Output of a DFT surrogate for real and hypothetical materials (not simulated directly).

crystal & space group & case & method & remark & result \\
\hline
PaBN & #63 & - & ML-DFT-r2SCAN & - & shear modulus 158 GPa \\
Immm Nb3B4(001) on R-3m CuGaO2(01-12) & - & - & ML-r2SCAN+rVV10 with HSE06 band edges & this method failed a lab check & electron barrier 0.8 eV \\
InGaN₂ (110) [wurtzite (10-10)]/Zr₃GeO₈ (001) heterostructure & - & - & ML-r2SCAN+rVV10 with HSE06 band edges & - & valence offset (film less substrate) 2.2 eV \\
amorphous Te43Al32Ta25 oxide & - & - & ML-DFT-r2SCAN & a learned potential made the glass & predicted gap with tail states 2.9 eV \\
melt-quenched amorphous Ge₀.₃₁Sb₀.₂₃Se₀.₄₆ & - & - & ML-r2SCAN+rVV10 & a learned potential made the glass & Young's modulus 27 GPa \\
ZrO₂/Ti₃Ag interface & - & - & ML-DFT-r2SCAN & a learned potential made the glass; this method failed a lab check & effective work function 3.8 eV \\
Rb2Zn3S4 & Ibam & at 300 K & ML-r2SCAN+rVV10 & - & isotopically pure lattice thermal conductivity 1.6 W/(m K) \\
ordered Zn₀.₅Mg₀.₅ThN₂ & #24 & (110) facet & ML-DFT-r2SCAN & - & ionization potential 3.7 eV \\
Al(H2PO4)3 & R3c & - & ML-r2SCAN+rVV10 & - & mean electron effective mass 0.5 electron masses \\
Y₂NbRu₂ & #71 & (011) facet & ML-DFT-r2SCAN & - & surface energy 1.7 J/m² \\
LaMg₂ (100)/GaAsO₄ (011̄2) stack & - & - & ML-r2SCAN+rVV10 with HSE06 band edges & this method failed a lab check & electron barrier 0.2 eV \\
Ca3AlN3 & P21/c & (10-1) surface, from the bulk band edges & ML-DFT-HSE06 & - & ionization potential 3.2 eV \\